Properties predicted by machine learning.

orthorhombic Ba₄LaMn₂ZnO₁₀ (No. 36) was studied in ML-r2SCAN+rVV10 shifted to the HSE06 gap, where its birefringence at long wavelengths equals 0.091.

Within ML-DFT-r2SCAN, trigonal Ba₅P₂F₄ (No. 156) is found to have a vibrational free energy (200 K) of -3.4 meV/atom.

tetragonal SrCuBiSb (No. 129) was studied in ML-DFT-r2SCAN, where its vibrational free energy (600 K) equals -246 meV/atom.

Within ML-DFT-r2SCAN, triclinic BaCa₂Ge₃O₉ (No. 2) (T/K = 300) is found to have a median lifetime (heat carriers) of 9.3 ps.

Within ML-DFT-r2SCAN, PtZnSe (Pca21) is found to have an elastic constant (C33) of 171 GPa.

Within ML-r2SCAN+rVV10, Na2TlSb (P21/m) is found to have a predicted least direct gap with spin-orbit coupling of 0.46 eV.

monoclinic La₄Cu₂Ba₅ (No. 10) was studied in ML-DFT-r2SCAN, where its reflectance (650 nm) equals 60.9 %.

Fe3NiPb2W6O18 (R3) was studied in ML-r2SCAN+U, where its vibrational free energy (1000 K) equals -250 meV/atom.